Approximate values from a learned model for known or invented materials:

Sc4Ir2S (R-3m) by ML-r2SCAN, quasi-harmonic to first order → mean linear thermal expansion coefficient at room temperature from r2SCAN 10 ppm/K
Ca12Mg7Mn3Bi7 (P6/mmm, No. 191) by ML-r²SCAN → estimated energy gap 0.0 eV